ML-r2SCAN+rVV10 gives GaLaTe3 (gallium lanthanum telluride) (#11) a ZPE of 19.8 meV atom⁻¹.
ML-r2SCAN predicts that Rh2InAl2 (P4/mbm) has an ε2^inter(0.5 eV) of 33.5.
ML-r2SCAN+rVV10 gives Fe3Al2Si4(001) (Cmcm) deposited on CaSc2O4(100) (Pnma) a dipole-induced potential shift at the interface of 2.17 eV.
ML-r2SCAN+rVV10 predicts that CaLaYH8C4O10 (#13) has an effective electron mass in the c direction of 4.6 m0.